At the ML-DFT (r2SCAN) level, Pb2SCl6 (Cmce) shows a vibrational free energy (50 K) of 23.8 meV/atom.
At the ML-DFT (r2SCAN) level, As2 Au6 Ba1 (P4/mmm, No. 123) shows a reflectance (633 nm) of 49.9 %.
According to ML-DFT (r2SCAN), Mn1 Pt4 Rh1 (C2/c, No. 15) has an interband ε2 (1 eV) of 68.
At the ML-r2SCAN and HSE06 level, Ba1 O6 Rh1 Sn1 (P312, No. 149) shows a largest harvesting figure of 1.55 GPa.
At the ML-DFT (r2SCAN) level, Co2 Cu1 Se4 (C2/m, No. 12) shows an elastic constant (C33) of 147 GPa.
At the ML-DFT (r2SCAN) level, LaVO4 (P2/c) shows a vibrational free energy (200 K) of 56.7 meV/atom.
At the ML-DFT (r2SCAN) level, Ga1 Mg3 Sc2 (Pmm2, No. 25) shows a bulk over shear modulus of 1.47.
At the ML-DFT (r2SCAN) level, Mg2 Nb5 O9 (P4/mmm, No. 123) shows a net magnetic moment of 0.000 μB per atom.
At the ML-DFT (r2SCAN) level, Cd1 Co2 Sn1 (P4/mmm, No. 123) shows an interband ε2 (0.5 eV) of 30.9.
According to ML-DFT (r2SCAN), Co1 Ge1 Y1 (Cmcm, No. 63) has an absorption of a small sphere in water (400 to 700 nm) of 16.1 μm²/μm³.
According to ML-DFT (r2SCAN), Al1 As1 Ca2 O6 (C2/c, No. 15) has a Poisson ratio of 0.261.
According to ML-DFT (r2SCAN), Mo4 Ti1 (R-3m, No. 166) has a vibrational free energy (600 K) of -116 meV/atom.
At the ML-DFT (r2SCAN) level, Ag2 Ga1 Ge1 S4 (I-4, No. 82) shows a reflectance (633 nm) of 22.5 %.
According to ML-r2SCAN shifted to the HSE06 gap, Am1 Be1 F6 Na1 (P2_1/m, No. 11) has a direct absorption at 589 nm of 0.0 per μm.
At the ML-r2SCAN + spin-orbit coupling level, Ba4NbBi2RhO11 (P1) shows a valence spin splitting of 10.34 meV.
According to ML-DFT (r2SCAN), Na3Li2Mg6Zr4In5 (P4/mmm) has an elastic constant (C13) of 27 GPa.
According to ML-DFT (r2SCAN), Er4 I2 Os3 Pt3 (Pmc2_1, No. 26) (remark: 4f moments left out) has a spin polarisation of current of 0 %.
According to ML-DFT (r2SCAN), Cl2 Hf2 N1 O1 (R3m, No. 160) has a Young's modulus of 64 GPa.
According to ML-r2SCAN+U, O4 Si1 V1 (I-4, No. 82) has a magnon bandwidth of 2.9 meV.
According to ML-DFT (r2SCAN), ZrTaAs (Pnma) has a resistivity times mean free path of 21.5 ×10⁻¹⁶ Ω m².
At the ML-DFT (r2SCAN) level, Au6 Ge4 Hf1 (I-42m, No. 121) shows a plasmonic quality −ε1/ε2 at 633 nm of 0.30.
According to ML-DFT (r2SCAN), Cu2 Ge1 Pd5 (I4/mmm, No. 139) has a width of hyperbolic range of 0.000 eV.
At the ML-DFT (r2SCAN) level, As3 Cu2 (R-3m, No. 166) shows a reflectance (633 nm) of 62.1 %.
According to ML-r2SCAN+U, CaMgCu2Ni4F16 (P-1) has a density of 4.35 g/cm³.